Learned estimates of DFT results for known or invented materials (not calculations).

When LiScFeCl6 (P-31c) is calculated with ML-r2SCAN+U shifted to the HSE06 gap, the direct absorption at 589 nm is 0.0 per μm.
We ran ML-r2SCAN+rVV10 shifted to the HSE06 gap on Cs₅OBrCl₂ (Immm) and found that its direct absorption at 589 nm is 0.0 per μm.
We ran ML-r2SCAN shifted to the HSE06 gap on Mg₃(CrO₄)₂(OH)₂ (P4₃2₁2) and found that its direct absorption at 589 nm is 0.0 per μm.
We ran ML-r2SCAN shifted to the HSE06 gap on KSrPO₄ (potassium strontium phosphate) (Cmcm) and found that its direct absorption at 589 nm is 0.0 per μm.